Machine-learning estimates, not calculations

crystal & space group & case & functional & remark & result \\
\hline
ordered Hf$_{0.5}$Zr$_{0.5}$O$_2$ & Pc, no. 7 & defect pair of interstitial Cr and a C atom occupying a Hf lattice site, ordered alloy & ML-predicted HSE06 hybrid DFT & shallow levels aren't counted & transition level above valence band (+6/+4) 0.65 eV \\
InGaZnO$_4$ (IGZO) & P2/m, no. 10 & defect pair of interstitial Co and a W atom occupying an In lattice site, ordered alloy & ML-predicted HSE06 hybrid DFT & shallow levels aren't counted & transition level above valence band (+3/+2) 2.21 eV \\
diamond cubic Si & Fd-3m & interstitial Cl next to interstitial Mn & ML-HSE06 hybrid DFT & shallow levels aren't counted & transition level above valence band (+2/+1) 0.51 eV \\
zinc-blende Si$_{0.5}$Ge$_{0.5}$ & - & defect pair of interstitial C and a B atom occupying a Ge lattice site, ordered alloy & ML-estimated HSE06 hybrid DFT & shallow levels aren't counted & transition level above valence band (0/-1) 0.64 eV \\
cubic diamond (carbon) & - & defect pair of a substitutional Ga atom and a substitutional Cl atom & ML-predicted HSE06 hybrid DFT & shallow levels aren't counted & transition level above valence band (+1/0) 3.16 eV \\
3C-SiC & F-43m & P on Si's site next to S on Si's site & ML-HSE06 hybrid DFT & shallow levels aren't counted & transition level above valence band (+3/+2) 1.06 eV \\
rhombohedral LaAlO3 & R-3c & Si on La's site next to interstitial Mn & ML-HSE06 hybrid DFT & shallow levels aren't counted & transition level above valence band (+1/0) 4.23 eV \\
2H-tungsten disulfide & - & defect pair of interstitial C and a Ti atom occupying a W lattice site & surrogate HSE06 hybrid DFT & shallow levels aren't counted & transition level above valence band (0/-1) 1.34 eV \\
quartz (silica) & P3$_2$21, no. 154 & defect pair of a Se atom occupying an O lattice site and a Sc atom occupying a Si lattice site & ML-HSE06 hybrid DFT & shallow levels aren't counted & transition level above valence band (+4/+3) 0.01 eV \\
beta-gallium oxide & - & defect pair of a P atom occupying a Ga lattice site and a Li atom occupying a Ga lattice site & ML-estimated HSE06 hybrid DFT & shallow levels aren't counted & transition level above valence band (+2/+1) 0.8 eV \\
β-silicon nitride & - & defect pair of interstitial Cr and a Zn atom occupying a Si lattice site & surrogate HSE06 hybrid DFT & shallow levels aren't counted & transition level above valence band (-1/-2) 4.97 eV \\
α-quartz germanium dioxide & - & defect pair of an Y atom occupying a Ge lattice site and a Ga atom occupying a Ge lattice site & ML-HSE06 hybrid DFT & shallow levels aren't counted & transition level above valence band (-1/-2) 3.2 eV \\
wurtzite GaN & P63mc & interstitial Co next to interstitial F & ML-estimated HSE06 hybrid DFT & shallow levels aren't counted & transition level above valence band (+2/+1) 0.61 eV \\
diamond-cubic Ge & Fd-3m & Pt on Ge's site next to Te on Ge's site & surrogate HSE06 hybrid DFT & shallow levels aren't counted & transition level above valence band (+2/+1) 0.06 eV \\
sapphire (alumina) & - & defect pair of a Ni atom occupying an Al lattice site and a La atom occupying an Al lattice site & ML-estimated HSE06 hybrid DFT & shallow levels aren't counted & transition level above valence band (-2/-3) 7.6 eV \\
monoclinic hafnium oxide & P2$_1$/c, no. 14 & defect pair of interstitial N and an In atom occupying a Hf lattice site & ML-predicted HSE06 hybrid DFT & shallow levels aren't counted & transition level above valence band (0/-2) 2.89 eV \\
2H-tungsten diselenide & P6$_3$/mmc, no. 194 & defect pair of a Sn atom occupying a W lattice site and a Re atom occupying a W lattice site & ML-estimated HSE06 hybrid DFT & shallow levels aren't counted & transition level above valence band (0/-1) 0.31 eV \\
bixbyite scandium oxide & - & defect pair of interstitial Ni and a vacancy on the Sc sublattice & ML-HSE06 hybrid DFT & shallow levels aren't counted & transition level above valence band (+2/0) 1.02 eV \\
AlN (aluminum nitride) & - & defect pair of a S atom occupying a N lattice site and a P atom occupying a N lattice site & surrogate HSE06 hybrid DFT & shallow levels aren't counted & transition level above valence band (+2/+1) 0.63 eV \\
CuAu-I ordered InGaAs2 & P-4m2 & Cu on In's site next to Sr on Ga's site, an ordered alloy & ML-HSE06 hybrid DFT & shallow levels aren't counted & transition level above valence band (0/-1) 0.2 eV \\
2H-molybdenum disulfide & - & defect pair of a Si atom occupying a S lattice site and a K atom occupying a Mo lattice site & estimated HSE06 hybrid DFT & shallow levels aren't counted & transition level above valence band (-2/-3) 1.38 eV \\
cubic yttrium oxide & Ia$\bar{3}$, no. 206 & defect pair of an O interstitial and a Ga atom occupying an O lattice site & surrogate HSE06 hybrid DFT & shallow levels aren't counted & transition level above valence band (-1/-2) 4.31 eV \\
hexagonal lanthanum oxide & - & defect pair of interstitial Cu and a vacancy on the La sublattice & ML-predicted HSE06 hybrid DFT & shallow levels aren't counted & transition level above valence band (-1/-2) 2.7 eV \\
wurtzite beryllium oxide & P6$_3$mc, no. 186 & defect pair of a vacancy on the Be sublattice and a S atom occupying an O lattice site & ML-predicted HSE06 hybrid DFT & shallow levels aren't counted & transition level above valence band (+2/+1) 1.23 eV \\